Note: every value here is a machine-learned estimate of the named method's result; none was calculated or measured. Some random noise has been added.

At the surrogate HSE06 level, the trapping energy (energy released when the neutral cluster binds one more neutral interstitial) for the dopant-decorated vacancy Be4V in Si after capturing an extra S atom between lattice sites is 5.99 eV.
What does surrogate r2SCAN give for the dopant segregation energy (best interface site relative to the semiconductor interior, negative if the interface is preferred) of VIr (relaxed from COD 2310206) on Si(111) with the H_i defect at the interface (remark: an idealized interface)? about -1.1 eV.
Within surrogate HSE06, the pairing energy (isolated neutral defects minus neutral pair, positive if bound) for the 1NN complex of Te on the Si sublattice with the Zn interstitial in Si comes to 0.3 eV.
Entry for the amorphous Al2Ti2O7/Si(001) heterointerface hosting substitutional C on the Si site (remark: an idealized interface; a learned potential made the glass): surrogate r2SCAN best-site segregation energy = -1.29 eV.
Surrogate r2SCAN+rVV10 puts the impurity-modified work of separation for Bi(0001) bonded to TaN-ended TaN(10-11) (tungsten carbide structure) with 3.0 atoms/nm² of S in between (remark: this method has passed no lab check, and failed one on pairs that react) at 0.61 J/m2.
When zinc-blende ZnS with W on the Zn sublattice sitting right next to the V_Zn defect is treated with surrogate HSE06, the binding energy (cost of moving the two defects far apart, all species neutral) is 4.1 eV.
Surrogate r2SCAN predicts the best-site segregation energy (interface minus semiconductor interior) for Ga on Si(001) with the Pt_i defect at the interface (remark: an idealized interface) to be about -2.1 eV.
Surrogate r2SCAN | an interstitial Nb atom where Ir meets SiGe(110) (remark: an idealized interface) | solute segregation energy (energy with the dopant at its preferred interface site less that with it in the semiconductor) | -2.4 eV
The relaxed work of adhesion for orthorhombic perovskite-type LaScO3(100) coated with AgMg(110), with C at 5.5 atoms per nm² at the boundary (remark: not checked against measurements), according to surrogate r2SCAN, is about 0.9 J/m².
For the segregation energy per atom (most stable interface position minus a position inside the semiconductor) of the Nb interstitial in the interfacial region of Rh2Sb/Si(110) (remark: an idealized interface), surrogate r2SCAN yields -2.8 eV.
Property: relaxed adhesion energy (work per area to split the interface, minimized over which surface keeps the impurity); system: a film of Bi(0001) on MoN-ended MoN(11-20) (δ-MoN structure) with 7.2 C atoms per square nanometre at the interface (remark: not checked against measurements); surrogate r2SCAN value: 0.5 J/m2.
For the Te_O substitutional defect adjacent to an interstitial Al atom in monoclinic HfO2, we find the surrogate HSE06 pair binding energy (neutral charge states, negative if unbound) to be -0.07 eV.
Q: What is the surrogate r2SCAN+rVV10 relaxed film-substrate work of separation for the interface between Au(001) and OsO2(110) (rutile structure) containing 11.2 atoms/nm² of O (remark: this method has passed no lab check, and failed one on pairs that react)? A: 0.9 J/m².
In the case of the nearest-neighbour configuration of the Pt_i defect and the Pd_i defect in germanium, the binding energy (cost of moving the two defects far apart, all species neutral) from surrogate HSE06 is 1.1 eV.
Within surrogate r2SCAN, the best-site segregation energy (interface minus semiconductor interior) for an extra Nb atom between lattice sites where Ta5Si3 (relaxed from COD 1528331) meets Si(111) (remark: an idealized interface) comes to about -2.04 eV.
Property: binding energy (separated minus paired, all defects neutral); system: a complex of interstitial Mo and one Na atom in an interstitial position at nearest-neighbour separation in α-Al2O3; surrogate HSE06 value: 0.5 eV.
